Predictions of a model fitted to DFT for known or invented materials:

SmTh3N4 (Pm-3m), (111) surface | ML-PBEsol | work function Φ 2.93 eV
film of cubic V3Si(110) on trigonal HfSe2(0001) | ML-r2SCAN+rVV10 with HSE06 band edges (remark: this method failed a lab check) | Schottky barrier Φn 0.17 eV
3C-SiC(100) contacted by Mo3Si | ML-r2SCAN with HSE06 band edges (remark: this method failed a lab check) | Schottky barrier Φn 0.51 eV
TaAl15As16 (I-43m) | ML-r2SCAN+rVV10 | shear modulus 37.9 GPa
trigonal TcAl15C8 (P3m1, No. 156) | ML-LDA | bulk elastic modulus 140 GPa
Na2Bi5Pd13Pt4 (Cmc21) | ML-HSE06 with spin-orbit coupling | estimated energy gap 0.00 eV
Zn(0001) bonded to zircon-structured HfSiO4(100) | ML-r2SCAN+rVV10 with HSE06 band edges | Schottky barrier Φn 2.09 eV
beta-BiNbO4, C interstitial defect (C_i) | an ML model of the study of a defect (r2SCAN, against HSE06's band edges, with one trapped carrier's self-interaction removed) (remark: further charges may be stable) | energy of formation of the defect with the Fermi energy at the gap centre, in the growth limit that favours it 1.30 eV